# Surrogate-model predictions

At the ML-DFT (r2SCAN) level, dilute-limit Bi incorporation in bcc Ta shows a heat of solution with respect to the pure elemental solute of 0.73 eV. At the ML-r²SCAN with hybrid band edges level, an a-Ti0.6Nb0.4O2.2/4H-SiC gate stack (remark: a learned potential made the glass; this method failed a lab check) shows a conduction-edge offset (barrier for electrons) of -0.29 eV. According to ML-r²SCAN+rVV10 with HSE06 band edges, Fm-3m K2S(111) on R-3c Al2O3(0001) has a VBM of K2S relative to Al2O3 of 1.47 eV. According to ML-DFT (r2SCAN), Ac2Pt4Ge (space group I-4m2) has a bulk modulus B of 112 GPa.